Machine-learning estimates, not calculations

With ML-r²SCAN+rVV10, we obtain for the Cd(0001)/Ta3N5(110) (pseudobrookite structure) interface (remark: this method failed its lab check) a W_sep of 0.8 J m-2. With ML-r²SCAN+rVV10, we obtain for zircon-type HfSiO4(101) on a tetragonal PdS(101) substrate a W_sep of 0.9 J m-2.